crystal & method & remark & interfacial work of separation [J/m²] \\
\hline
Cu(111) coating on C-ended Ti$_{3}$AlC(001) (antiperovskite type) & ML-r2SCAN+rVV10 & this method failed a lab check & 3.12 \\
Ni(111) coating on C-ended MoC(0001) (tungsten carbide type) & ML-r2SCAN+rVV10 & this method failed a lab check & 5.95 \\
Ag(111) coating on YF$_{3}$(010) (β-YF3 type) & ML-r2SCAN+rVV10 & this method failed a lab check & 0.37 \\
Pd(001) coating on LaPO$_{4}$(010) (monazite type) & ML-r2SCAN+rVV10 & this method failed a lab check & 0.74 \\